Example 2.3. Rb2Na3Y3Al2F20 has an ML-estimated atomic volume of 14.12 Å³. Example 2.3. Tm3Si4Pd4 (space group Immm) has an ML-estimated atomic volume of 16.32 Å³.